Surrogate-model predictions

According to ML-predicted r2SCAN+rVV10, Pmmm KAuO2(011) on Pnna BiNbO4(010) has an interface separation energy of 0.5 J/m^2.
At the ML-predicted r2SCAN+rVV10 level, C2/m TaSb2 (20-1) covered by P-6m2 NbN (10-11) shows an interface separation energy of 2.6 J/m^2.
According to ML-predicted r2SCAN+rVV10, SnO2 (100) with an Ir (111) overlayer (remark: this method failed a lab check: a work of adhesion's change between two substrates) has a work of interfacial separation per unit area of 1.58 J/m^2.
According to ML-predicted r2SCAN+rVV10, Pnma SrHfO3 (001) covered by P-3m1 SnSe2 (0001) has an interface separation energy of 0.36 J/m^2.